an ML model of a learned potential predicts that glassy As₁₃Ge₁₀S₆₃Te₁₄ has a density of 3.13 g/cm3. an ML model of a learned potential predicts that glassy Ge₃₀S₅₁Se₁₉ has a density of 2.78 g/cm3. an ML model of a learned potential predicts that amorphous As19Ge13S62Se6 has a density of 2.76 g/cm3. an ML model of a learned potential predicts that amorphous Sc63Al30Ta7 oxide has a density of 4.08 g/cm3. an ML model of a learned potential predicts that glassy As₁₇S₈₃ has a density of 2.38 g/cm3. an ML model of a learned potential predicts that glassy Ge₂₃As₁₉S₃₄Se₂₄ has a density of 3.44 g/cm3. an ML model of a learned potential predicts that glassy Sb₄₇S₅₃ has a density of 4.25 g/cm3. an ML model of a learned potential gives amorphous Ta55Ge26La19 oxynitride with 40% N a density of 6.09 g/cm3. an ML model of a learned potential gives amorphous Ge50Sb17As6Te27 a density of 5.37 g/cm3. an ML model of a learned potential predicts that amorphous Si53Y27Ta20 oxynitride with 25% N has a density of 4.58 g/cm3. an ML model of a learned potential gives glassy Si₀.₇₂Y₀.₂₈O₁.₅₉₄N₀.₁₇₇ a density of 3.17 g/cm3. an ML model of a learned potential predicts that glassy Si₀.₅₁Sc₀.₃₆Ta₀.₁₃O₁.₁₆₉N₀.₄₇₇ has a density of 3.89 g/cm3.